CuAu(101)/ZnTiO3(0001)
functional: ML-r2SCAN+rVV10 with HSE06 band edges
electron barrier: 2.28 eV

Cd(0001)/Hf-terminated SrHfO3(010)
functional: ML-r2SCAN+rVV10 with HSE06 band edges
electron barrier: 2.32 eV